Within ML-r²SCAN, SnPt5P (space group P4/mmm) is found to have a cohesive energy including spin-orbit coupling of 4.98 eV/atom.
TiV3Ge4 (space group P4/mmm) was studied in ML-r²SCAN, where its ε_2 at 1.5 eV excluding the intraband (Drude) term equals 26.1.
Within ML-r²SCAN+rVV10 with HSE06 band edges, the barium hydride iodide (001) [P4/nmm]/silicon(110) [Fd-3m] heterojunction, coincidence cell 2 is found to have a conduction band offset of the film with respect to the substrate of 1.28 eV.
Mg12Ga10Sb3N5 (space group F-43m) was studied in ML-r²SCAN, where its L* value equals 75.4.
V2CoGe (space group P2_1/m) was studied in ML-r²SCAN, where its cohesion energy equals 4.70 eV/atom.
A sulfur-site vacancy (V_S) in AgNiGa2S4 (space group I-4) (in the growth limit that most favours this defect) was studied in ML-r²SCAN with HSE06 band edges (remark: further charges may be stable), where its defect formation energy ΔH_D,q (q = +2, E_F = E_V) equals 0.92 eV.
ScCd2NiPt2Al3 (space group Pm) was studied in ML-r²SCAN, where its L* value equals 79.5.
Within ML-r²SCAN, Ba4Zn4Ga3Ag10 (space group Cmmm) is found to have a DOS(E_F) of 0.453 per eV per atom.
Within ML-r²SCAN+rVV10, aluminum(001) on hafnium nitride (110) is found to have an equilibrium interface separation d_eq of 2.13 Å.
Within ML-r²SCAN, BaBi(PO4)2 (space group P-3m1) is found to have a σ_abs/V for a small spherical nanoparticle in water at λ = 400–700 nm of 3.81 μm²/μm³.
Within ML-r²SCAN, Al4Si (space group C2/m) is found to have a volumetric mass density of 2.86 g/cm³.
Ra2LaAsO6 (space group Fm-3m) was studied in ML-r²SCAN, where its E equals 171 GPa.